K<sub>2</sub>BaGe<sub>2</sub>TeSe<sub>5</sub> sample notes — ML-estimated dielectric constant ε_∞ should be 4.90.